At the ML-DFT (r2SCAN) level, Ni5Cu2Al in I4/mmm shows a solar absorptance of an opaque sample of 31.5 %.